According to ML-r²SCAN+U, VCrBiO5 (P-1, triclinic) has a m_e* of 2.71 m0.

At the ML-DFT (r2SCAN) level, LaV14InO38 (P321, trigonal) shows a m_e* of 4.9 m0.

According to ML-DFT (r2SCAN), Pb8Mg(BSe3)6 (R-3, rhombohedral) has a m_e* of 0.88 m0.

According to ML-DFT (r2SCAN), ZnCo2O4 (Imma, orthorhombic) has a m_e* of 1.10 m0.

According to ML-r²SCAN+rVV10, InBrCl2 (Cccm, orthorhombic) has a m_e* of 0.48 m0.

According to ML-r²SCAN+rVV10, BaHgBr4 (I41/a) has a m_e* of 0.45 m0.

At the ML-r²SCAN+U level, SrTi3O4 (Ama2, orthorhombic) shows a m_e* of 0.95 m0.

According to ML-DFT (r2SCAN), RhSnTe (P2_1/c, monoclinic) has a m_e* of 0.65 m0.